This document contains no calculations or measurements, only machine-learned estimates of what each named method would give. Some random noise has been added.

Property: relaxed separation work; system: the CuZn (110)/fluorite-type CoSi$_{2}$ (111) junction incorporating a sheet density of 9.2e14 fluorine atoms per cm² (remark: not checked against measurements); ML-r²SCAN value: 0.4 J m-2.
In ML-r2SCAN+rVV10, the interfacial work of separation (both surfaces relaxed, impurity retained by the one that binds it more strongly) associated with a film of Pt (001) on rock salt-type MgO (110) with hydrogen at a dose of 4.7e14 cm^-2 at the interface (remark: this method failed a lab check: a work of adhesion's change between two substrates) is 2.0 J m-2.
What does ML-r²SCAN give for the relaxed film-substrate work of separation of an interface holding 10.9 boron atoms per square nanometre between Ag (001) and B-type pentoxide-type Nb$_{2}$O$_{5}$ (111) (remark: not checked against measurements)? 1.0 J m-2.
For the Ca (111)/aluminium diboride-type ScB$_{2}$ (10$\bar{1}$1) junction incorporating magnesium at a coverage of 1 ML (remark: not checked against measurements), the ML-r²SCAN impurity-modified work of separation is 1.1 J m-2.
Here the relaxed interfacial work of separation for NiAl (110)/rock salt-type TiC (110) with an amount of oxygen equivalent to 0.21 ML between film and substrate (remark: not checked against measurements) is given by ML-r²SCAN as 3.2 J m-2.
